To the reader: each result here is what a machine-learned model estimates the named functional would give, not a calculation or measurement. Some random noise has been added.

Estimated r²SCAN predicts the segregation energy (best interface site versus semiconductor bulk, negative values favour pile-up) for the O interstitial at the interface of Bi on Ge(111) (remark: an idealized interface) to be about -0.26 eV.
In estimated r²SCAN, the segregation energy (energy change on moving the dopant from inside the semiconductor to its most stable interface site) associated with an extra N atom between lattice sites at the junction of ScNiGa₂ and Si(001) (remark: an idealized interface) is about -2.4 eV.
For a substitutional Ga atom sitting between the LaPt₂ film and the Ge(111) surface (remark: an idealized interface), the estimated r²SCAN segregation energy (dopant energy at the best interface site minus that inside the semiconductor) is about -0.4 eV.
System: a single Sn atom replacing Ge where Nb₅Si₃ meets Ge(111) (remark: an idealized interface); functional: estimated r²SCAN; dopant segregation energy (best interface site relative to the semiconductor interior, negative if the interface is preferred): -0.1 eV.
Estimated r²SCAN puts the interfacial segregation energy (energy at the preferred interface site, taking the semiconductor interior as zero) for the vanadium interstitial at an interface site in the a-Zr₀.₇La₀.₃O₁.₈₅/Si(001) stack (remark: an idealized interface; a learned potential made the glass) at about 0.3 eV.
Density functional theory with estimated r²SCAN puts the minimum segregation energy (interface minus semiconductor interior, at the most favourable site) for Bi occupying one Si site at the interface of SiGe(110) with an overlayer of SrSi (remark: an idealized interface) at about -1.67 eV.
Question: For substitutional In on the Si site at the PdSi/Si(110) interface (remark: an idealized interface), what is the bulk-to-interface transfer energy (dopant energy at the best interface site minus that in the semiconductor) in estimated r²SCAN? Answer: -1.06 eV.
For a system consisting of As on a host lattice site at the interface of SiGe(110) with an overlayer of ErSb (rock salt) (remark: an idealized interface), the estimated r²SCAN interface segregation energy is -1.52 eV.
Here the minimum segregation energy (interface minus semiconductor interior, at the most favourable site) for one Ti atom in an interstitial position located at the Si(001)/a-Zn₀.₇Zr₀.₃O₁.₃ boundary (remark: an idealized interface; a learned potential made the glass) is given by estimated r²SCAN as about -1.27 eV.
Estimated r²SCAN segregation energy (best interface site versus semiconductor bulk, negative values favour pile-up) for one P atom in place of a host Si atom in the interfacial region of Ca (fcc)/Si(001) (remark: an idealized interface): about -1.7 eV.
In the case of the C-on-Si substitution at the junction of a-CaO and Si(001) (remark: an idealized interface; a learned potential made the glass), the interfacial segregation energy (energy at the preferred interface site, taking the semiconductor interior as zero) from estimated r²SCAN is -0.59 eV.
Q: What is the estimated r²SCAN energy of segregation (dopant at the optimal interface site minus dopant in the semiconductor) for the La (fcc)/SiGe(110) heterointerface hosting substitutional P (remark: an idealized interface)? A: -1.8 eV.
Modelling a single Sc interstitial placed at the LaOs₂-on-Si(111) interface (remark: an idealized interface) with estimated r²SCAN, one finds that the interface segregation energy (lowest-energy interface site minus semiconductor bulk site) is -2.9 eV.
In the estimated r²SCAN description of Mg substituting for Si in the interfacial region of Fe₃Si (D03)/Si(111) (remark: an idealized interface), the segregation energy per dopant atom is about -2.70 eV.
For a substitutional Se atom placed at the Cd (hcp)-on-Ge(001) interface (remark: an idealized interface), the segregation energy (final minus initial energy as the dopant leaves the semiconductor interior for the best interface site) at the estimated r²SCAN level of theory is -1.77 eV.
As for an interface between Y₃Ge₅ (AlB2 type with ordered vacancies) and Si(111) containing As on the Si sublattice (remark: an idealized interface), the interface segregation energy (lowest-energy interface site minus semiconductor bulk site) with estimated r²SCAN comes out at -0.5 eV.
